Pt$_{2}$Si(100) (I4/mmm)/LaCuOS(001) (P4/nmm) interface
functional: ML-r²SCAN+rVV10 with HSE06 band edges
remark: this method failed a lab check
barrier height Φ$_{Bn}$: 2.25 eV